Estimates, from a fitted model

Columns: ML-estimated band gap [eV]; ML-estimated incompressibility [GPa]; ML-estimated highest phonon frequency [cm-1]; ML-estimated thermal conductivity κ [W m⁻¹ K⁻¹]; ML-estimated melting temperature [K]
Zn0.95Hg0.05CdS2 | 2.72 67 330 3.77 1561
Ca0.9Eu0.1RuO3 | 0.38 189 680 2.95 1787
Rb0.4Na0.6Bi3S5 | 1.08 35.9 290 0.60 1009
CoH10N12O0.4S19.6 | 2.25 13.1 2300 2.41 397
orthorhombic Na2MnO2 (No. 71) | 2.77 69 480 3.71 1355
P2O2.95N0.05 (R-3c) | 5.72 16.3 1300 3.42 531
K6Nb3Ag5Se13 | 2.01 19.3 290 0.62 1027
SrZnGe2O6 (C2/c) | 4.54 96 880 2.97 1518
Sn2SO5 | 3.64 39.2 1000 2.70 1105
In0.1Ga0.8As0.9P0.2 | 1.43 71 360 4.34 1235
K0.97Rb0.03O7 | 2.19 12.9 1400 1.23 387
KGeI3 | 1.85 12.6 170 0.464 625
SrScCu0.9Ag0.1S3 | 2.18 67 340 1.54 1524
tetragonal K0.75RbH0.25O (No. 82) | 3.07 25.6 930 1.04 779
V0.95Ti0.05O2 | 0.74 180 800 3.12 1676
As0.8P0.2 | 0.36 35.6 370 4.69 808